Estimates for ideal, clean interfaces

Ag₃Sn(021) [Pmmn] deposited on LaTe(100) [Fm3̄m] was studied in ML-estimated r²SCAN+rVV10, where its work of separation equals 1.29 J m⁻².
V₅Si₃(110) [I4/mcm] deposited on TaAs(001) [I4₁md] was studied in ML-estimated r²SCAN+rVV10, where its work of separation equals 4.86 J m⁻².
Cmmm Ta5B6(010) on I-42m V3S(110) was studied in ML-estimated r²SCAN+rVV10, where its work of separation equals 4.8 J m⁻².
Sr₂NI(0001) [R3̄m] deposited on CaCd₂Sb₂(0001) [P3̄m1] was studied in ML-estimated r²SCAN+rVV10, where its work of separation equals 0.21 J m⁻².
Within ML-estimated r²SCAN+rVV10, CuI(110) [F4̄3m] deposited on Ba₄Ta₂O₉(101̄0) [P6₃/m] is found to have a work of separation of 0.28 J m⁻².
Within ML-estimated r²SCAN+rVV10, Cs₂S₃(010) [Cmc2₁] deposited on Si₃Ge(110) [P4̄m2] [diamond structure (100)] is found to have a work of separation of 0.93 J m⁻².
Within ML-estimated r²SCAN+rVV10, La(111) in contact with ZrSi(111) (remark: this method has passed no lab check, and failed one on pairs that react) is found to have a work of separation of 2.35 J m⁻².
Within ML-estimated r²SCAN+rVV10, CoGe(001) [C2/m] deposited on Mg(0001) [P6₃/mmc] is found to have a work of separation of 2.28 J m⁻².
TiB(101) [Pnma] deposited on Sr₂NBr(0001) [R3̄m] was studied in ML-estimated r²SCAN+rVV10 (remark: this method failed a lab check: work of separation), where its work of separation equals 0.94 J m⁻².
Pnma SrRuO3(010) on P4/nmm LaSF(101) was studied in ML-estimated r²SCAN+rVV10 (remark: this method failed a lab check: work of separation), where its work of separation equals 1.55 J m⁻².
Na(110) in contact with baddeleyite-structured HfO₂(111) was studied in ML-estimated r²SCAN+rVV10 (remark: this method failed a lab check: a work of adhesion's change between two substrates), where its work of separation equals 0.68 J m⁻².
Within ML-estimated r²SCAN+rVV10, YGa₂(112̄0) [P6/mmm] deposited on ThCl₄(100) [I4₁/amd] (remark: this method failed a lab check: work of separation) is found to have a work of separation of 0.45 J m⁻².
P63/mmc Be(0001) on Pbca ZnSb(010) was studied in ML-estimated r²SCAN+rVV10 (remark: this method failed a lab check: work of separation), where its work of separation equals 1.39 J m⁻².
YbPd(111) [Pm3̄m] deposited on Cu(100) [Fm3̄m] was studied in ML-estimated r²SCAN+rVV10, where its work of separation equals 2.93 J m⁻².
Within ML-estimated r²SCAN+rVV10, Re(0001) in contact with Nb₂O₅(111) (remark: this method failed a lab check: a work of adhesion's change between two substrates) is found to have a work of separation of 1.61 J m⁻².
Within ML-estimated r²SCAN+rVV10, Ni(111) [Fm3̄m] deposited on FeSn(0001) [P6/mmm] is found to have a work of separation of 3.98 J m⁻².